README: all listed values are machine-learned estimates of what the stated method would give and should not be cited as calculations or measurements. Some random noise has been added.

In the ML-HSE06 description of the 1NN complex of substitutional Sc on the Ge site with a single Sr atom replacing Ge in SiGe, ordered as zinc blende (the real alloy is random) (remark: all defects neutral), the defect-defect binding energy is 1.1 eV.
For reference, the ML-HSE06 neutral-pair binding energy for the nearest-neighbour configuration of Pt occupying one Ge site and the Zr-on-Si substitution in SiGe is about 1.3 eV.
Density functional theory with ML-HSE06 puts the binding energy for the first-neighbour pair formed by an interstitial Nb atom and N on the Si sublattice in silicon (remark: all defects neutral) at about 1.8 eV.
For the Ta_i defect held at a single N4V defect in silicon, we find the ML-HSE06 trap binding energy (last interstitial only, all species neutral, positive if trapped) to be 0.7 eV.
Checked the ML-HSE06 interstitial detachment energy (cost of moving the added interstitial far from the cluster, all species neutral) for Pt at an interstitial site added to a vacant site bordered by four Bi in substitutional positions in germanium and got 0.7 eV.
Applied to the C_Ge substitutional defect and the Hf-on-Ge substitution on neighbouring sites in SiGe (F-43m), ML-HSE06 gives the complex binding energy (sum of the two neutral formation energies minus that of the neutral pair) as 0.30 eV.
According to ML-HSE06, the pair dissociation energy (energy needed to split the neutral pair into isolated neutral defects) for interstitial Ru directly beside an interstitial Au atom in silicon equals about 1.0 eV.
